monolayer SnSe2 on Ir(100); ML-r2SCAN+rVV10 with HSE06 band edges (remark: this method failed a lab check); Φ_Bn 0.27 eV
Rb4YAl2InSe8 [Pmn21]; ML-r2SCAN+rVV10; average electron effective mass 0.48 m₀
lanthanum tantalum nitride LaTa3N6 [P2_1/m, monoclinic], native La interstitial; ML-r2SCAN with HSE06 band edges (remark: further charges may be stable); charge-state transition level (+/0) referenced to the VBM 1.33 eV
intermetallic Ba16Ta8Ni7Pd49 [Immm, orthorhombic]; ML-r2SCAN; rigidity modulus 31.3 GPa
BaZn2AlSi [I4mm]; ML-r2SCAN; ΔH_f -0.32 eV atom⁻¹
ZnCrO4 [C2/m]; ML-PBEsol+U (remark: without LO-TO splitting); ω_max(Γ) 1004 cm⁻¹
CuGe2P2 [P4_2mc, tetragonal]; ML-HSE06; predicted energy band gap 0.05 eV
intermetallic PtAu2Zn7 [P3m1, trigonal], (11-20) surface; ML-RPBE; oxygen adsorption energy calculated with the RPBE functional 0.39 eV
MgGeSb2 [I-42d], Li on Mg's site; ML-HSE06 (remark: further charges may be stable); charge-state transition level (0/-) referenced to the VBM 0.01 eV
intermetallic Sr2Ca2Ga3Cu [P2/m, monoclinic], (001) surface; ML-r2SCAN+rVV10; E_surf 0.59 J m-2
intermetallic TaTi2Nb9V3 [Cmc2_1, orthorhombic]; ML-r2SCAN; electron-phonon resistivity at 300 K 99 μΩ·cm
LaRh2(110)/RuS2(100); ML-r2SCAN+rVV10 with HSE06 band edges (remark: this method failed a lab check); Φ_Bn 0.22 eV
ScB12/Si(100), with H segregated at the interface; ML-r2SCAN; energy per unit interface area 1.40 J m-2
Sc2Mn3Zn7Ag3Pt12 [P4mm]; ML-r2SCAN; plasma energy ħω_p 3.92 eV
Co2La3Si2C3 [I4/mmm, tetragonal]; ML-r2SCAN; ΔH_f -0.40 eV atom⁻¹
Sr3ZrHg3Se4S4 [P21/c], at 300 K; ML-r2SCAN+rVV10; k_L (no isotope scattering) 0.64 W/m-K